formula  method  remark  threshold shift [V]
amorphous SiO2/HfO2 with a mixed-oxide dipole layer (50% Ga, 50% Li)  ML-r²SCAN  a learned potential made the glass; this method failed a lab check; the HfO2 is largely crystalline  -0.529